Estimates for ideal, clean interfaces

[ML-predicted r2SCAN+rVV10] I4/mcm Co2B(110) on Pnma BiF3(010) (remark: this method failed a lab check: work of separation): separation work = 1.28 J/m^2